Properties predicted by machine learning for possibly hypothetical materials (not first-principles results):

Ru5Si (Cmmm), Ru vacancy hopping, path: the easiest / ML-r2SCAN on a learned potential's paths / migration energy barrier 1.78 eV
crystalline WAlN2/a-HfSiO4 interface / ML-r2SCAN meta-GGA (remark: a learned potential made the glass; this method failed a lab check) / metal gate effective work function 4.30 eV
δ-NbN(100) deposited on Bi2TeO5(100) / ML-r2SCAN+rVV10 with HSE06 band edges (remark: this method failed a lab check) / Schottky barrier to the conduction band 0.23 eV
Sc3Ir on amorphous SiO2 / ML-r2SCAN meta-GGA (remark: a learned potential made the glass; this method failed a lab check) / metal gate effective work function 3.29 eV
Mg2HgZnS4 (I-42m) / ML-r2SCAN meta-GGA / Tr(κL)/3 of the isotopically pure material at room temperature (BTE, r2SCAN functional) 4.1 W/(m·K)
nitrogen in nickel at 400 K / ML-r2SCAN meta-GGA / Gibbs energy of GB segregation -0.93 eV
InOs/a-HfO2 interface, interfacial oxygen 7 nm⁻² / ML-r2SCAN meta-GGA (remark: a learned potential made the glass) / work of adhesion Wad for rigid separation 2.22 J m⁻²
TiO2 (P2_1/c), Ge_{Ti} center / ML-HSE06 hybrid DFT (remark: further charges may be stable) / (-/0) defect level above the top of the valence band 3.62 eV
Al2V2CoIr2PtAu3 (P-4m2) / ML-r2SCAN meta-GGA / shear modulus G 56 GPa
amorphous tantalum aluminum hafnium oxide (Al/(Ta+Al+Hf) = 0.28, Hf/(Ta+Al+Hf) = 0.22) / ML-r2SCAN+rVV10 (remark: a learned potential made the glass) / E_form -3.22 eV atom⁻¹
Be5Te3Se2 (I-4m2), Li_{Be} center / ML-HSE06 hybrid DFT (remark: further charges may be stable) / (-/0) defect level above the top of the valence band 0.10 eV
KTm2Cu3Se5 (Cmcm) / ML-r2SCAN meta-GGA / hole effective mass 0.73 m_0
amorphous titanium strontium yttrium oxide (Sr/(Ti+Sr+Y) = 0.39, Y/(Ti+Sr+Y) = 0.08) / ML-r2SCAN with HSE06's shift (remark: a learned potential made the glass; this method failed a lab check) / estimated Tauc gap 4.58 eV
amorphous As–Te–Se–S (14 at.% As, 37 at.% Te, 21 at.% Se and 28 at.% S) / ML-r2SCAN+rVV10 (remark: a learned potential made the glass) / mass per unit volume 4.47 g/cm³
interface of In0.3125Al0.125Ga0.5625As0.25P0.75 with Ge, pseudomorphic on Ge(001) / ML-HSE06 + spin-orbit coupling (remark: this method failed a lab check) / valence band offset ΔEv (positive if lower in Ge) -0.88 eV
Au2In2TeS3 (C2) / ML-r2SCAN meta-GGA / Tr(κL)/3 of the isotopically pure material at room temperature (BTE, r2SCAN functional) 1.54 W/(m·K)
CaMg2Sb2(10-11)/SrO2(001) heterojunction / ML-r2SCAN+rVV10 with HSE06 band edges / valence band offset ΔEv (positive if lower in SrO2) 2.94 eV
amorphous zirconium silicon hafnium lanthanum oxide (Si/(Zr+Si+Hf+La) = 0.25, Hf/(Zr+Si+Hf+La) = 0.14, La/(Zr+Si+Hf+La) = 0.09) / ML-r2SCAN meta-GGA (remark: a learned potential made the glass) / zero-frequency dielectric constant 17.0
In3AlAs4 (P-43m), Ga_{In} center / ML-r2SCAN+rVV10 with HSE06 band edges (remark: further charges may be stable) / (0/+) defect level above the top of the valence band 0.01 eV
DyCuGeTe5As4 (P4/mmm) / ML-r2SCAN meta-GGA / bulk modulus 57 GPa
Cu(111) on LaScO3(100) (orthorhombic perovskite structure) / ML-r2SCAN+rVV10 (remark: this method failed a lab check) / interfacial cleavage energy 1.18 J m⁻²
F-43m GaN(110) on F-43m GaAs(111)B, fit 2 / ML-r2SCAN+rVV10 (remark: this method failed a lab check) / work of separation (WoS) 1.60 J m⁻²
La2Cu7Ni4 (C222) / ML-r2SCAN+rVV10 / estimated band gap 0.00 eV
LaPdSb (F-43m), interstitial H / ML-DD-RSH-CAM (remark: further charges may be stable) / (-/0) defect level above the top of the valence band 0.15 eV